| compound | space group | case | theory | remark | result |
|---|---|---|---|---|---|
| Ni$_2$GaAl$_4$ | R-3m | (10-11) surface | ML-RPBE | - | surface formation energy 1.24 J m⁻² |
| melt-quenched amorphous Ga$_{49}$Sb$_4$Se$_{47}$ (at.%) | - | - | ML-r²SCAN with HSE06's shift | a learned potential made the glass; this method failed a lab check | predicted Tauc gap energy E$_T$ 1.41 eV |
| LaSb$_3$Se$_6$ | P2$_1$/m | - | ML-G0W0 with spin-orbit coupling | - | predicted band-gap energy 1.14 eV |
| Cs3AgHf2O6 | P21/m | - | ML-DFT-r2SCAN | - | rigidity modulus 21.1 GPa |
| LaFe$_2$As$_2$ | I4/mmm | - | ML-DFT-PBEsol | - | ΔH$_f$ -0.77 eV per atom |
| RhIr$_2$Sn$_4$ | P6/mmm | - | ML-DFT-r2SCAN | - | bulk modulus K 145 GPa |
| crystalline MgCr on an amorphous ZrO$_2$ substrate, with 2 interfacial O atoms per nm² | - | - | ML-DFT-r2SCAN | a learned potential made the glass; this method failed a lab check | EWF 3.52 eV |
| AgSn | P4/mmm | (101) surface | an ML model of the study of adsorption in HSE06+D4 (starting from r²SCAN's structures) | - | energy of adsorption of sulfur from D4-corrected HSE06 -0.34 eV |